Surrogate-model predictions for real and hypothetical materials:

ML-r2SCAN+rVV10 run on monolayer SnO on Au(111) finished: work of separation without relaxation = 1.12 J m-2
ML-r2SCAN run on crystalline TaTi/a-HfO₂, with 4.5 interfacial O atoms per nm² (remark: a learned potential made the glass; this method failed a lab check) finished: WF_eff = 3.74 eV
ML-HSE06 with spin–orbit coupling run on InGaN (In content 31.25%)/In₀.₃₇₅Al₀.₁₈₇₅Ga₀.₄₃₇₅N, pseudomorphic on GaN(0001) (remark: this method failed a lab check) finished: ΔE_c (second layer relative to the first layer) = 0.10 eV
ML-HSE06 on a learned potential's paths run on potassium strontium telluride (K₂Sr₈Te₉) (R-3m), K vacancy migration, ion charge: 2, path: the easiest finished: activation barrier for hopping = 1.28 eV
an ML model of a learned potential run on lanthanum silicon oxide glass (Si/(La+Si) = 0.34) finished: mass density (ρ) = 5.20 g/cm3
ML-RPBE run on intermetallic RhPd₈Au₂ (C2/m), (100) face finished: ΔE_O (RPBE) = 1.43 eV
ML-r2SCAN run on potassium zinc sulfide (K₂Zn₃S₄) (Ibam), (110) face finished: surface energy = 0.39 J m-2
ML-r2SCAN with hybrid band edges run on amorphous In0.9Si0.1O1.13N0.28 on GaN (remark: a learned potential made the glass; this method failed a lab check) finished: electron barrier height = -1.31 eV
ML-HSE06 on a learned potential's paths run on SrO (strontia) (Fm-3m), interstitial Sr (Srᵢ) diffusion, ion charge: 2, path: the easiest finished: activation barrier for hopping = 0.54 eV
ML-r2SCAN run on intermetallic LaY₅In₃ (P6₃/mcm) finished: Drude plasma energy ħΩ_p = 2.09 eV
ML-r2SCAN run on Si–B–La–Li–O glass (28.1 at.% Si, 2.8 at.% B, 2.5 at.% La, 1.8 at.% Li and 64.9 at.% O) (remark: a learned potential made the glass) finished: static relative permittivity ε_r = 5.02
ML-r2SCAN run on RbMg₆(GaF₄)F₁₂ (P2₁/m) finished: bulk modulus B = 59 GPa
ML-r2SCAN run on barium palladium cadmium germanide (BaPdCdGe₂) (I4mm) finished: Drude plasma energy ħΩ_p = 4.92 eV
ML-r2SCAN with HSE06 band edges run on MgSiAs2 (I-42d), As on Mg's site (remark: further charges may be stable) finished: (+/0) thermodynamic transition level above the valence band edge = 1.07 eV
ML-r2SCAN+U run on LaV(AsO4)2 (C2) (remark: without LO-TO splitting) finished: highest phonon wavenumber at q = 0 (without LO–TO splitting) = 890 cm⁻¹
ML-r2SCAN with HSE06's shift run on Se-Si-In glass (27 at.% Si and 19 at.% In, balance Se) (remark: a learned potential made the glass; this method failed a lab check) finished: estimated E_g (Tauc) = 1.47 eV